Approximate values from a learned model for possibly hypothetical materials (not simulated directly).

[ML-r2SCAN] Ga5Ge2 (space group C2, no. 5): magnetization M = 0.00 μB/atom